These calculated values have been blurred a little, so none is exact

Formula  Space group  System  Method  Remark  Result
fluorite-type CaF₂  -  diffusion of interstitial oxygen, neutral charge state  approximate HSE06 hybrid DFT  -  migration energy (Em) for three-dimensional transport 0.41 eV
Y2O3  Ia-3  S migration by the vacancy mechanism, bixbyite, on O's site, paired with a vacancy of O, charge +2  approximate r2SCAN meta-GGA  -  migration energy (Em) for three-dimensional transport 2.88 eV
La2O3  P-3m1  In migration by the vacancy mechanism, hexagonal, on La's site, paired with a vacancy of La, charge -3  approximate HSE06 hybrid DFT  -  migration barrier in the (0 0 1) plane 1.63 eV
GaAs  F-43m  Zr migration by the interstitial mechanism, zinc-blende, charge +2, unpaired electrons: 2  approximate r2SCAN meta-GGA  The search reached its limit of time before it had tried every likely hop, so a lower path is likelier than usual; If the spin changes on the way, to 0 unpaired electrons, the barrier in r2SCAN could be as low as 1.20 eV; If the spin changes on the way, to 0 unpaired electrons, the barrier in HSE06 could be as low as 1.32 eV  migration energy (Em) for three-dimensional transport 1.83 eV
zinc-blende InP  -  diffusion of interstitial carbon, neutral charge state, unpaired electrons: 2  approximate r2SCAN meta-GGA  If the spin changes on the way, to 0 unpaired electrons, the barrier in r2SCAN could be as low as 1.05 eV; If the spin changes on the way, to 0 unpaired electrons, the barrier in HSE06 could be as low as 1.12 eV  migration energy (Em) for three-dimensional transport 1.11 eV
TiO2  P42/mnm  Ga migration by the vacancy mechanism, rutile, on Ti's site, paired with a vacancy of Ti, charge -5  approximate r2SCAN meta-GGA  The guest and the vacancy have formal charges of one sign, so they may repel, and be kept together only by the definition  migration barrier in the (0 0 1) plane 1.11 eV
monoclinic ZrO₂  -  diffusion of interstitial vanadium, 2+ charge state, unpaired electrons: 3  approximate r2SCAN meta-GGA  -  Em along [1 0 1] 2.27 eV
zinc-blende ZnSe  -  selenium-vacancy-assisted migration of selenium-site chlorine, 3+ charge state  approximate r2SCAN meta-GGA  The guest and the vacancy have formal charges of one sign, so they may repel, and be kept together only by the definition  migration energy (Em) for three-dimensional transport 1.31 eV